Q: What does ML-r2SCAN meta-GGA give for Y5Fe2Au (I4/mcm, tetragonal)?
A: The imaginary dielectric function ε2(633 nm) is 17.5.

Task: estimate the ML-r2SCAN meta-GGA result for Fe3Co6Si2Sn3O (P4/mmm).
Answer: imaginary dielectric function ε2(633 nm) 19.3

Task: estimate the ML-r2SCAN meta-GGA result for Hf3Pt3P2Al (I2_12_12_1, orthorhombic).
Answer: imaginary dielectric function ε2(633 nm) 14.9

Task: estimate the ML-r2SCAN meta-GGA result for Pd3TaO4 (P4_12_12, tetragonal).
Answer: imaginary dielectric function ε2(633 nm) 5.5